Crystal; Theory; Remark; Result
In0.25Ga0.75As0.1875Sb0.8125/AlAs on In0.125Al0.875Sb(001); ML-HSE06 + spin-orbit coupling; this method failed a lab check; valence band discontinuity ΔE_v (positive if higher in In0.25Ga0.75As0.1875Sb0.8125) 0.68 eV
In0.625Ga0.375Sb/In0.25Al0.3125Ga0.4375Sb, strained to InAs (001); ML-HSE06 + spin-orbit coupling; this method failed a lab check; valence band discontinuity ΔE_v (positive if higher in In0.625Ga0.375Sb) 0.24 eV